Q: What does ML-r²SCAN+rVV10 give for tantalum diboride (0001) on a strontium orthotitanate (001) substrate (remark: this method failed a lab check)?
A: The work of separation per unit area is 1.6 J/m^2.

Q: What does ML-r²SCAN+rVV10 give for HgCdTe₂(100) [zincblende (110)] on a silicon(100) substrate (remark: this method failed a lab check)?
A: The work of separation per unit area is 1.3 J/m^2.